Surrogate-model predictions

Compound; Functional; Work of interfacial separation [J/m2]
tetragonal Ta3B2(110)/tetragonal Hf2Ge(101) stack; ML-estimated r2SCAN+rVV10; 4.4
cubic LaPt2(110)/W5Si3-type V5Si3(110) stack; ML-estimated r2SCAN+rVV10; 3.5